* Cd3ZnTe4 (I-42m), point defect Cr_Zn: ML-r²SCAN+rVV10 with HSE06 band edges (remark: further charges may be stable) transition level above valence band (0/-1) 1.33 eV
* Ti2Pt2SnSi (Pm), point defect V_Ti: ML-DD-RSH-CAM (remark: further charges may be stable) transition level above valence band (0/-1) 0.39 eV
* Th2Se5 (Pbcn), point defect As_Se: ML-r²SCAN with HSE06 band edges (remark: further charges may be stable) transition level above valence band (0/-1) 0.00 eV
* rubidium tantalate (C2/m), point defect W_Ta: ML-r²SCAN with HSE06 band edges (remark: further charges may be stable) transition level above valence band (0/-1) 4.81 eV
* ZrNbO4F (P2221), N on Zr's site: ML-HSE (remark: further charges may be stable) transition level above valence band (0/-1) 2.26 eV
* Ge3O4 (P4_2/mbc), point defect C_O: ML-HSE (remark: further charges may be stable) transition level above valence band (0/-1) 0.92 eV
* Na5GeP3 (P2_1/c), point defect N_P: ML-HSE (remark: further charges may be stable) transition level above valence band (0/-1) 1.77 eV
* Fe2PtSe9 (P2_1), point defect Fe_Pt: ML-HSE (remark: further charges may be stable) transition level above valence band (0/-1) 0.52 eV
* calcium nitride fluoride (Fd-3m), point defect O_F: ML-HSE (remark: further charges may be stable) transition level above valence band (0/-1) 0.63 eV
* calcium cyanamide (R-3m), point defect Li_Ca: ML-r²SCAN with HSE06 band edges (remark: further charges may be stable) transition level above valence band (0/-1) 0.88 eV
* CaZn2Se3 (Cc), point defect N_Se: ML-HSE (remark: further charges may be stable) transition level above valence band (0/-1) 0.39 eV
* Pb2ZrTiO6 (P4mm), Al on Zr's site: ML-r²SCAN with HSE06 band edges (remark: further charges may be stable) transition level above valence band (0/-1) 0.26 eV
* Hf7ZrO16 (P-1), point defect N_O: ML-r²SCAN with HSE06 band edges (remark: further charges may be stable) transition level above valence band (0/-1) 1.70 eV
* BaRaZn2O2Se2 (P3m1), Se vacancy: ML-HSE (remark: further charges may be stable) transition level above valence band (0/-1) 2.92 eV
* CsTl2IF2 (P2_1/m), point defect V_F: ML-r²SCAN with HSE06 band edges (remark: further charges may be stable) transition level above valence band (0/-1) 2.99 eV
* CsB4O6 (P21/c), O vacancy: ML-HSE (remark: further charges may be stable) transition level above valence band (0/-1) 4.65 eV